* SmScBr3 (Pbam, #55): ML-r2SCAN+rVV10 atomic volume 29.1 Å³/atom